K3Si3C16 [Amm2]
functional: ML-r2SCAN+rVV10
estimated bandgap: 0.00 eV

tetragonal Bi5Ba8Te [I-4]
functional: ML-r2SCAN+rVV10
estimated bandgap: 0.00 eV

tetragonal Au12Ir2NiVSc9 [P4/mmm]
functional: ML-r2SCAN
estimated bandgap: 0.00 eV

monoclinic Y2GeTe5 [P21/c]
functional: ML-r2SCAN+rVV10
estimated bandgap: 0.55 eV

K4BaNp3O12 [Im-3m]
functional: ML-r2SCAN+U
estimated bandgap: 2.26 eV

trigonal AlNaCuF6 [P-31c]
functional: ML-r2SCAN+U
estimated bandgap: 2.37 eV

CrTiSbO6 [P42nm]
functional: ML-r2SCAN
estimated bandgap: 1.84 eV

monoclinic GaInTa2Ca2Sr2O12 [C2/m]
functional: ML-r2SCAN
estimated bandgap: 4.39 eV

tetragonal Rh18Pt3Co2Fe11 [P422]
functional: ML-r2SCAN
estimated bandgap: 0.00 eV

Na2SrPb4O6 [P-62c]
functional: ML-r2SCAN+rVV10
estimated bandgap: 2.35 eV

BiTa3(PO4)6 [R3]
functional: ML-r2SCAN
estimated bandgap: 3.70 eV

triclinic HfTe8Cl6 [P-1]
functional: ML-r2SCAN+rVV10
estimated bandgap: 1.11 eV